Ir3Mo4Ni10Zr5Hf12 (space group P1) | ML-r2SCAN | shear modulus 65 GPa
Immm LiC(112)/F-43m BN(100) heterojunction, lattice match 2 | ML-r2SCAN+rVV10 with HSE06 band edges | valence offset (film less substrate) -1.7 eV
a-Te-Se-Al (16 at.% Se and 13 at.% Al, balance Te) | ML-r2SCAN with HSE06's shift (remark: a learned potential made the glass; this method failed a lab check) | predicted Tauc gap 0.7 eV
Cd3Zn3Na2K4F18 (space group P1) | ML-r2SCAN | hole mass 2.5 m_e
BiKRb (space group I4/mmm) | ML-r2SCAN | formation energy -0.5 eV/atom
amorphous Sb94Ta6 oxynitride with 40% N | ML-r2SCAN (remark: a learned potential made the glass) | formation energy -1.1 eV/atom
Fe-Si-P amorphous alloy (20 at.% Si and 18 at.% P, balance Fe) | ML-r2SCAN (remark: a learned potential made the glass) | density 6.5 g/cm³
I4/mcm Mo2B(101) with a Fm-3m Cu(111) overlayer, lattice match 2 | ML-r2SCAN+rVV10 (remark: this method failed a lab check) | work of separation 3.8 J/m²
Ga2SrP2 (space group R-3m), Ge_P defect | ML-HSE06 (remark: further charges may be stable) | transition level above valence band (+1/0) 0.0 eV
Rh2ZrB2(103) (space group I4/mmm) | ML-r2SCAN | surface energy 2.2 J/m2
R-3m MgAl2Se4(0001)/I4/mmm Bi2O2Se(101) heterojunction | ML-r2SCAN+rVV10 with HSE06 band edges | valence offset (film less substrate) -0.6 eV
P3121 AlPO4(10-10) on P63/mmc WSe2(0001), fit 2 | ML-r2SCAN+rVV10 with HSE06 band edges | valence offset (film less substrate) -5.6 eV
La8Ge10C8O13 (space group P-3m1) | ML-r2SCAN | electronic permittivity 6.4
Cu4CdZnGe6Te16 (space group P-1) | ML-HSE06 | predicted band gap 0.8 eV
lead(IV) sulfide (space group P2), F_S defect | ML-r2SCAN+rVV10 with HSE06 band edges (remark: further charges may be stable) | transition level above valence band (0/-1) 0.4 eV
P63/mmc MoTe2(0001) with an I4/mmm Cs2HgO2(001) overlayer | ML-r2SCAN+rVV10 (remark: this method failed a lab check) | work of separation 0.2 J/m²
Tl2SiS (space group I-42d) | ML-HSE06 | predicted band gap 0.5 eV
amorphous As91La9 oxide | ML-r2SCAN (remark: a learned potential made the glass) | predicted gap with tail states 3.2 eV
Zn0.3125Mg0.6875S0.9375Te0.0625–GaAs heterointerface, (001) orientation, at the in-plane lattice constant of InP | ML-HSE06 with spin–orbit coupling (remark: this method failed a lab check) | hole barrier from the first layer into the second -1.5 eV
amorphous B56Al33W11 oxide | ML-r2SCAN+rVV10 (remark: a learned potential made the glass) | formation energy -2.7 eV/atom
Ga9Pd2Lu3 (space group Immm) | ML-r2SCAN | predicted band gap 0.0 eV
Sr2O4(110) (space group P42), from the bulk band edges | ML-r2SCAN | ionization potential 4.3 eV
PtBa2H4 (space group Pmmn), temperature: 300 | ML-r2SCAN+rVV10 | mean lattice thermal conductivity with one isotope of each element at 300 K by the Boltzmann equation in r2SCAN 2.6 W/(m K)
Rh(001) on Li2O(110) (antifluorite structure) | ML-r2SCAN+rVV10 with HSE06 band edges | electron barrier 3.7 eV